* Mg2ScGaAg2O6 (P4/nmm), (001) surface, from the bulk band edges: ML-HSE06 valence band maximum below the vacuum level 4.7 eV
* AlAsO$_{4}$ (I$\bar{4}$), (110) face, from the bulk band edges: ML-r2SCAN valence band maximum below the vacuum level 10.3 eV